{"formula": "amorphous zirconium-tungsten-boron (84 at.% Zr, 3 at.% W and 13 at.% B)", "xc": "ML-r²SCAN", "remark": "a learned potential made the glass", "density [g/cm³]": 6.67}
{"formula": "melt-quenched amorphous Zn-Si-O (cation ratio Zn:Si = 62:38)", "xc": "ML-r²SCAN+rVV10", "remark": "a learned potential made the glass", "density [g/cm³]": 4.06}
{"formula": "amorphous Ge5Te43Se52", "xc": "ML-r²SCAN+rVV10", "remark": "a learned potential made the glass", "density [g/cm³]": 5.00}
{"formula": "melt-quenched amorphous Al-Si-Ba-O (cation ratio Al:Si:Ba = 55:29:16)", "xc": "ML-r²SCAN+rVV10", "remark": "a learned potential made the glass", "density [g/cm³]": 3.25}
{"formula": "melt-quenched amorphous Si27.7Al11.9Zr4.4O3.9N52.1", "xc": "ML-r²SCAN+rVV10", "remark": "a learned potential made the glass", "density [g/cm³]": 3.37}
{"formula": "amorphous Si71Zr21Ti8", "xc": "ML-r²SCAN", "remark": "a learned potential made the glass", "density [g/cm³]": 4.67}
{"formula": "amorphous B40Zr29P31", "xc": "ML-r²SCAN+rVV10", "remark": "a learned potential made the glass", "density [g/cm³]": 4.94}
{"formula": "amorphous Ti34Te50S16", "xc": "ML-r²SCAN+rVV10", "remark": "a learned potential made the glass", "density [g/cm³]": 4.92}